Neither calculated nor measured, every value below is a machine-learned model's estimate of what the named method would find. Some random noise has been added.

Using ML-DFT (r2SCAN), we find that the best-site segregation energy for one H atom in an interstitial position at the junction of Hf and Ge(110) (remark: an idealized interface) is -2.1 eV.
Within ML-DFT (r2SCAN), the segregation energy for the S_i defect placed at the ErSi-on-Ge(001) interface (remark: an idealized interface) comes to -2.54 eV.
Estimated binding energy (positive if they attract) (between neutral defects) for Ta on Ge's site next to interstitial S in zinc-blende SiGe (F-43m, an ordered alloy) (ML-hybrid DFT (HSE06)): 1.8 eV.
Turning to a single Pd interstitial at the buried interface of a-Si0.7Ge0.3O2-covered Si(001) (remark: an idealized interface; a learned potential made the glass), the ML-DFT (r2SCAN) dopant segregation energy amounts to -2.0 eV.
The ML-DFT (r2SCAN) value of the segregation energy (dopant energy at the best interface site minus that inside the semiconductor) for the Fe3Si/SiGe(110) heterointerface hosting In substituting for Si (remark: an idealized interface) is -1.18 eV.
The ML-r²SCAN+rVV10 data give the work of adhesion (energy per area to part the interface into relaxed surfaces, leaving the impurity where the energy is lower) for the interface between CuAu(101) and TiSi2(111) (C54 structure) containing 5.9e14 B atoms per square centimetre (remark: this method has passed no lab check, and failed one on pairs that react) as 2.4 J m-2.
ML-hybrid DFT (HSE06) predicts the E_b (energy released on pairing) for neutral defects for the Clᵢ–H(Sb) center in zinc blende GaSb to be about 2.95 eV.
In the ML-DFT (r2SCAN) description of RuAl(110) on VC(001) (rock salt structure) with F at 3.9 atoms per nm² between them (remark: not checked against measurements), the work of separation (relaxed separated slabs minus the joined interface, per unit area, with the impurity on its preferred side) is about 0.6 J m-2.
With ML-r²SCAN+rVV10, the relaxed work of separation for the TiN(001)/Ta2C(01-12) (anti-CdI2 structure) boundary decorated with Mg at a coverage of 0.31 ML (remark: this method has passed no lab check, and failed one on pairs that react) is 1.39 J m-2.
